Estimates, from a fitted model

Mg2RbNb3Cu2O12's room-temperature ML-estimated bulk modulus is 100 gigapascals. BeH's room-temperature ML-estimated bulk modulus is 52 gigapascals. Nb6Br11's room-temperature ML-estimated bulk modulus is 23 gigapascals. SiBMo's room-temperature ML-estimated bulk modulus is 270 gigapascals.